Values estimated by a neural network for known or invented materials (not calculations)

Task: estimate the ML-DFT (r2SCAN) result for Al4ZnPd3Ca2 (P-4m2, No. 115).
Answer: smallest intraband plasma frequency 4.2 eV